ML estimates for possibly hypothetical materials.

Within ML-r2SCAN meta-GGA, a (210) slab of Hf2Mn (space group #227) is found to have a surface energy of 2.07 J/m².

Within ML-HSE06 hybrid DFT, Rb3SiAc3O8 (space group #166) is found to have an estimated band gap of 3.31 eV.

RbNiH9C2O10 (space group #2) was studied in ML-r2SCAN+U, where its hole mass equals 11.2 m_e.

Within ML-r2SCAN+rVV10, melt-quenched amorphous Al0.42Si0.32B0.26O0.091N1.046 (remark: a learned potential made the glass) is found to have a Young's modulus of 226 GPa.

Within ML-r2SCAN on a learned potential's paths, Sr migration by the interstitial mechanism in Sr2Sn (space group Fm-3m) (charge: 2, path: the easiest) is found to have a migration barrier of 0.56 eV.

Ba3Sr8Ca18Ag2P2O35 (space group #82) was studied in ML-r2SCAN meta-GGA, where its shear modulus equals 52 GPa.

BiRuTe (space group #14) was studied in ML-HSE06 hybrid DFT, where its estimated band gap equals 0.92 eV.

Within an ML model of the study of adsorption in HSE06 (starting from r2SCAN's structures), a (001) slab of Ce12Co3SiN10 (space group #71) is found to have an adsorption energy of H by HSE06 of -0.56 eV.

a-Al0.5Si0.37Y0.13O1.685 was studied in an ML model of a learned potential, where its density equals 2.94 g/cm³.

NdIn2PtAg (space group #160) was studied in ML-r2SCAN meta-GGA, where its shear modulus equals 27.3 GPa.

CeThBe4Ge4 (space group #187) was studied in ML-r2SCAN meta-GGA, where its shear modulus equals 68 GPa.

CoSi(001) (FeSi type) covered by Al3Sc(111) was studied in ML-r2SCAN+rVV10 (remark: this method failed a lab check), where its work of separation equals 2.91 J/m².

Within ML-r2SCAN+D3, melt-quenched amorphous Ge76As24 (remark: a learned potential made the glass) is found to have a formation energy of -0.09 eV/atom.

RbTlAgCl3 (space group #11) was studied in ML-r2SCAN meta-GGA, where its electronic permittivity by r2SCAN equals 3.29.

Within ML-r2SCAN+rVV10, a neutral S vacancy in Cu2CdSiS4 (space group I-4) (S-rich) is found to have a formation energy of 2.81 eV.

Pd8Ag2As (space group #123) was studied in ML-r2SCAN meta-GGA, where its plasma frequency equals 4.49 eV.